Machine-learning estimates, not calculations

formula	functional	remark	work of separation W<sub>sep</sub> [J m⁻²]
LiOH(001)/Ba<sub>2</sub>ZnSb<sub>2</sub>(010) interface	ML-r2SCAN+rVV10	-	0.55
Hf<sub>5</sub>Si<sub>3</sub>(0001)/Nd<sub>2</sub>O<sub>3</sub>(01-11) interface	ML-r2SCAN+rVV10	this method failed a lab check: work of separation	1.95
P-62m Pd2Si(10-10) on P63/mmc InGaO3(10-12)	ML-r2SCAN+rVV10	this method failed a lab check: work of separation	2.46
Pnma TiSi(110) on P-3m1 Ba5Ta4O15(0001)	ML-r2SCAN+rVV10	this method failed a lab check: work of separation	0.99